Rough figures, taken from calculations and perturbed at random

With approximate HSE06, we obtain for the nearest-neighbour pair of a single B atom replacing C and a single C vacancy in diamond (C) a complex binding energy for total charge 0 of 2.6 eV.
Calculations on C on the B sublattice and the C_N substitutional defect on neighbouring sites in h-BN with approximate HSE06 yield a binding energy in the neutral charge state of 3.95 eV.
Calculations on the N interstitial adjacent to substitutional S on the O site in monoclinic HfO2 with approximate HSE06 (remark: S_O–N_i(+3) can rearrange into a lower defect; S_O–N_i can rearrange into a lower defect; N_i can rearrange into a lower defect; a level of S_O–N_i may be missing) yield a reaction energy gain for S_O(+2) + N_i(+1) → S_O–N_i(+3) of 1.51 eV.
With approximate HSE06, we obtain for the H_i defect and the B_Mg substitutional defect on neighbouring sites in rock-salt MgO a Fermi-level-dependent binding energy at the valence band's top of 0.87 eV.